Within ML-r2SCAN with hybrid band edges, amorphous LaYO3 on top of monolayer MoSe2 (remark: a learned potential made the glass; this method failed a lab check) is found to have an electron injection barrier of 3.28 eV.
amorphous Lu0.9Mn0.1O1.55 on top of InAs was studied in ML-r2SCAN with hybrid band edges (remark: a learned potential made the glass; this method failed a lab check), where its electron injection barrier equals 2.93 eV.